Crystal	Symmetry	Case	Method	Remark	ΔHf (EF = E_VBM + Eg/2) [eV]
Sm2O2S	P63/mmc	Mg on Sm's site, in the growth that favours it most	ML-r2SCAN with HSE06 band edges	further charges may be stable	0.94